NiB₂S₄ [I4̄]
functional: ML-r2SCAN+rVV10, without spin-orbit coupling, over all directions
mean electron mass: 1.5 electron masses

Cu2HgSiTe4 [Ibca]
functional: ML-r2SCAN+rVV10
mean electron mass: 0.20 electron masses

CsCrVF₆ [P2₁/m]
functional: ML-r2SCAN+U+rVV10
mean electron mass: 9 electron masses

Y₂Mg₂MnSi₂O₁₀ [Cm]
functional: ML-r2SCAN+U
mean electron mass: 0.5 electron masses

C₁₉H₁₃N₃ [P1̄]
functional: ML-r2SCAN+rVV10
mean electron mass: 5 electron masses

Mg3OS2 [P-3m1]
functional: ML-r2SCAN
mean electron mass: 0.4 electron masses

BaSrNiN₂ [C2/m]
functional: ML-r2SCAN
mean electron mass: 1.8 electron masses

Zr₂MnCr₂SnPbS₁₀ [P1̄]
functional: ML-r2SCAN, without spin-orbit coupling, over all directions
mean electron mass: 1.2 electron masses

C14H26Cl4Hg2N2O4V2Cu2 [P-1]
functional: ML-r2SCAN+rVV10
mean electron mass: 16 electron masses

Sr₂MgMoN₄ [Pmmn]
functional: ML-r2SCAN
mean electron mass: 0.8 electron masses

Cs₂Nd₄HgTe₂O₆ [P1̄]
functional: ML-r2SCAN
mean electron mass: 0.9 electron masses

AgAlCl4 [Cmmm]
functional: ML-r2SCAN
mean electron mass: 0.4 electron masses

K₂AgGa₃F₁₂ [R3̄m]
functional: ML-r2SCAN
mean electron mass: 0.6 electron masses

Ba4Ce2In2O11 [Pm]
functional: ML-r2SCAN
mean electron mass: 44 electron masses

AgBiIn₄S₈ [R3m]
functional: ML-r2SCAN
mean electron mass: 0.17 electron masses

Sr₄As₂IBr [R3̄m]
functional: ML-r2SCAN+rVV10
mean electron mass: 0.4 electron masses

Cs2ReCl6 [Fm-3m]
functional: ML-r2SCAN+rVV10
mean electron mass: 3 electron masses

C₁₀H₁₈Cl₄CuN₄ [P1̄]
functional: ML-r2SCAN+rVV10
mean electron mass: 21 electron masses

C11H10ClN3O [P-1]
functional: ML-r2SCAN+rVV10
mean electron mass: 6 electron masses

Tl2BaSnSe4 [P-421c]
functional: ML-r2SCAN+rVV10
mean electron mass: 0.6 electron masses

Tl₂LaBr₅ [Pnma]
functional: ML-r2SCAN+rVV10
mean electron mass: 3 electron masses

ScB₂O₄F [P3₂]
functional: ML-r2SCAN
mean electron mass: 13 electron masses

Si₃As₂Se₃ [P2/c]
functional: ML-r2SCAN+rVV10
mean electron mass: 0.5 electron masses

C₆H₁₅Cl₃N₃Y [P2₁/m]
functional: ML-r2SCAN+rVV10
mean electron mass: 5 electron masses